Properties predicted by machine learning for real and hypothetical materials (not simulated directly):

compound	functional	remark	Young's modulus [GPa]
tungsten-niobium-boron metallic glass (61 at.% W, 13 at.% Nb and 26 at.% B)	ML-DFT (r2SCAN)	a learned potential made the glass; the modulus is about 15% above a fully relaxed glass's	262
amorphous tin-selenium-sulfur (8 at.% Sn, 79 at.% Se and 13 at.% S)	ML-r²SCAN+rVV10	a learned potential made the glass	12.2